Neural-network predictions for real and hypothetical materials:

[ML-r²SCAN+rVV10 with HSE06 band edges] tetragonal SnO2(100)/hexagonal ZnS(0001)A [4H polytype] heterojunction: band offset VBM(film) − VBM(substrate) = -1.79 eV
[ML-r²SCAN+rVV10 with HSE06 band edges] spinel Mg2GeO4(110)/trigonal Si3N4(10-10) heterojunction: band offset VBM(film) − VBM(substrate) = -2.04 eV
[ML-r²SCAN+rVV10 with HSE06 band edges] β-PbF2(111)/cubic LaAlO3(110) heterojunction: band offset VBM(film) − VBM(substrate) = -0.86 eV
[ML-r²SCAN+rVV10 with HSE06 band edges] I-42m Ag2ZnSnS4(001) on Fm-3m CaF2(110): band offset VBM(film) − VBM(substrate) = 4.08 eV
[ML-r²SCAN+rVV10 with HSE06 band edges] tetragonal Ca4As2O(001)/tetragonal BiOCl(001) heterojunction: band offset VBM(film) − VBM(substrate) = 3.64 eV
[ML-r²SCAN+rVV10 with HSE06 band edges] hexagonal InGaO3(10-12)/chalcopyrite AgGaTe2(103) heterojunction: band offset VBM(film) − VBM(substrate) = -3.23 eV
[ML-r²SCAN+rVV10 with HSE06 band edges] P4/nmm PrOI(001) on P3121 BeF2(10-11) (remark: 4f levels left out): band offset VBM(film) − VBM(substrate) = 5.53 eV
[ML-r²SCAN+rVV10 with HSE06 band edges] cubic InSb(100)/cubic K2PtCl6(100) heterojunction: band offset VBM(film) − VBM(substrate) = 2.62 eV
[ML-r²SCAN+rVV10 with HSE06 band edges] trigonal La2O3(0001)/cubic ScNiBi(110) heterojunction: band offset VBM(film) − VBM(substrate) = -3.90 eV
[ML-r²SCAN+rVV10 with HSE06 band edges] rock-salt LiI(100)/trigonal CaMg2N2(0001) heterojunction: band offset VBM(film) − VBM(substrate) = -2.17 eV
[ML-r²SCAN+rVV10 with HSE06 band edges] tetragonal GeO2(110)/cubic RbI(110) heterojunction: band offset VBM(film) − VBM(substrate) = -1.60 eV
[ML-r²SCAN+rVV10 with HSE06 band edges] cubic SrO(100)/tetragonal AgAlS2(103) heterojunction: band offset VBM(film) − VBM(substrate) = 0.11 eV